Predictions of a model fitted to DFT

Calculations on 1L antimonene in contact with Ni(111) with ML-r2SCAN+rVV10 yield a Wad (unrelaxed) of 1.63 J m⁻².
With ML-r2SCAN meta-GGA, we obtain for the (104) surface of La2AgPd3Sn4 in P4mm an E_surf of 0.94 J m⁻².
Calculations on ordered Hg0.2Zn0.8S in P2/c with ML-r2SCAN+rVV10 yield a hole effective mass mp* of 0.95 mₑ.
Calculations on 1L InSe in contact with ZrSiS with ML-r2SCAN+rVV10 yield a Wad (unrelaxed) of 0.30 J m⁻².
With ML-r2SCAN on a learned potential's paths, we obtain for vacancy-mediated Re self-diffusion in lithium rhenium nitride (LiReN2) in P63/mmc (ion charge: 3, path: the easiest) an activation energy for migration of 3.57 eV.
Calculations on Ba2LaGa15Cu4Ag2 in P1 with ML-r2SCAN meta-GGA yield a B0 of 69 GPa.
With ML-HSE06 hybrid DFT, we obtain for the (10-14) surface of CaZn(SO4)2 in R-3 (from the bulk band edges) an ionisation energy of 9.05 eV.
Calculations on a (0 1 0)-oriented intermetallic CaNi2Au5 surface in Immm with ML-r2SCAN meta-GGA yield a DFT-r2SCAN adsorption energy of atomic oxygen of 0.62 eV.
Calculations on non-crystalline Hf11Se73S16 with ML-r2SCAN meta-GGA (remark: a learned potential made the glass) yield a static dielectric constant ε0 of 9.6.
With an ML model of a dielectric-dependent hybrid+SOC, we obtain for SrSn0.75Ge0.25O3/LaAl0.75In0.25O3 on LaAl0.75In0.25O3(001) (remark: this method failed a lab check) a hole barrier from SrSn0.75Ge0.25O3 into LaAl0.75In0.25O3 of -0.50 eV.
Calculations on the R3m GeTe(11-20)/P-4m2 YAlAs2(100) [zincblende (110)] interface with ML-r2SCAN+rVV10 with HSE06 band edges yield a hole barrier from GeTe into YAlAs2 of 0.61 eV.
Calculations on TlVO3 in R-3m with ML-HSE06, on the structure from r2SCAN yield an electronic contribution to the dielectric constant of 5.24.
Calculations on vacancy-mediated Ga self-diffusion in ordered Zn2Ga0.5Al0.5AsSe2 in C2 (ion charge: 1, path: the easiest) with ML-r2SCAN on a learned potential's paths yield an activation energy for migration of 1.61 eV.
With ML-r2SCAN+D3, we obtain for non-crystalline Sb23Ge5Se29S43 (remark: a learned potential made the glass) a formation energy per atom of -0.11 eV/atom.
With ML-HSE06 hybrid DFT, we obtain for a Zr substitutional on Y (ZrY) in Y2Hf2O5Se2 in I4/mmm (remark: further charges may be stable) a (1+/0) charge transition level above the VBM of 2.18 eV.
With ML-r2SCAN meta-GGA, we obtain for LaSc2S4 in Cmcm an estimated band-gap energy of 0.00 eV.
Calculations on K3Ta2Tl3Se2S6 in P42/m with ML-r2SCAN+rVV10 yield a me* of 1.63 mₑ.
Calculations on thulium cobalt silicide (TmCo2Si2) in I4/mmm with ML-r2SCAN, quasi-harmonic to first order yield a direction-averaged linear expansion coefficient αL(300 K) computed with the r2SCAN functional of 8.1 ppm/K.
With ML-r2SCAN meta-GGA, we obtain for a (1 0 0)-oriented SrZnAs2O7 surface in P21/c an E_surf of 0.66 J m⁻².
With ML-r2SCAN with HSE06 band edges, we obtain for a Sr self-interstitial (Sr_i) in strontium gallate in Pna21 (under the most favorable growth conditions for the defect) (remark: further charges may be stable) a ΔHf (EF = E_VBM + Eg/2) of -0.06 eV.
Calculations on non-crystalline Ge52La10Se38 with ML-r2SCAN+rVV10 (remark: a learned potential made the glass) yield a mass density of 5.14 g cm⁻³.
With ML-r2SCAN+rVV10, we obtain for C9H17BrO3 in P21 a hole effective mass mp* of 12.5 mₑ.
Calculations on lanthanum scandium zirconium oxide (LaSc2ZrO) in P3m1 with ML-r2SCAN meta-GGA yield a resistivity ρ at 300 K of 83 μΩ cm.
Calculations on Si0.90625Ge0.03125Sn0.0625/Si0.125Ge0.875 on Ge(110) with ML-HSE06+SOC (remark: this method failed a lab check) yield an electron barrier from Si0.90625Ge0.03125Sn0.0625 into Si0.125Ge0.875 of 0.35 eV.